Formula	Symmetry	Functional	Electron effective mass [electron masses]
C18H16FNO	P21	ML-r²SCAN+rVV10	6.5